Approximate values from a learned model for real and hypothetical materials:

ML-DFT (r2SCAN) run on SrB₂O₄ [Cc] finished: averaged LO-phonon energy E_LO = 58 meV
ML-DFT (r2SCAN) run on Ta₅ZrMn₄ [P4/mmm] finished: imaginary part of the interband dielectric function at 2 eV = 32
ML-DFT (r2SCAN) run on CaPd₄Gd₄ [I4/m] finished: density of states at the Fermi level with spin-orbit coupling = 0.62 per eV per atom
ML-DFT (r2SCAN) run on NbGaBe [Pnma] finished: binding energy per atom relative to free atoms (SOC included) = 4.8 eV per atom
ML-hybrid DFT (HSE06) run on Sr₃Al₂As₄ [Pnnm], titanium atom occupying an aluminum lattice site (TiAl) (remark: further charges may be stable) finished: (+1/0) CTL below the CBM = 0.9 eV
ML-DFT (r2SCAN) run on Na₂NdSi₂Ge₃Rh₃ [P2/m] finished: λ × ρ_0 = 24 ×10⁻¹⁶ Ω m²
ML-DFT (r2SCAN) run on Fe₁₂SiB₂As₄ [Fm3̄m] finished: rms band velocity at the Fermi level = 2.2 ×10⁵ m/s
ML-DFT (r2SCAN) run on Ag₂BSe₃ [Cmc2₁] finished: single-crystal elastic constant C11 = 77 GPa
ML-DFT (r2SCAN) run on KMg₃GeF₁₁ [C2/c] finished: highest zone-center longitudinal optical phonon frequency = 691 cm⁻¹
ML-r2SCAN+rVV10 run on Ga₂Mn₂O₇ [Fd3̄m] finished: volume magnetization μ_0M = 0.67 T
ML-r2SCAN+SOC run on RbKAg₂S₂ [P4mm] finished: SOC-corrected r2SCAN band gap = 1.5 eV
ML-DFT (r2SCAN) run on HfIn₂Ge [P2₁] finished: total DOS at the Fermi energy = 0.38 per eV per atom